Estimated by a model fitted to DFT

Q: What does ML-r2SCAN+rVV10 give for the interface between Os(0001) and orthorhombic perovskite-structured NaTaO₃(120) (remark: this method failed a lab check: a work of adhesion's change between two substrates)?
A: The work of separation W_sep is 1.1 J/m^2.

Task: estimate the ML-r2SCAN+rVV10 result for the interface between TiAl(101) and scheelite-structured CaWO₄(001) (remark: this method failed a lab check: a work of adhesion's change between two substrates).
Answer: work of separation W_sep 1.44 J/m^2

Q: What does ML-r2SCAN+rVV10 give for the interface between Sc(0001) and ζ-Fe2N-structured Mo₂C(110) (remark: this method has passed no lab check, and failed one on pairs that react)?
A: The work of separation W_sep is 4.02 J/m^2.

Q: What does ML-r2SCAN+rVV10 give for the orthorhombic Pb₂OClF(111)/rhombohedral Sr₂NI(112̄0) interface?
A: The work of separation W_sep is 0.98 J/m^2.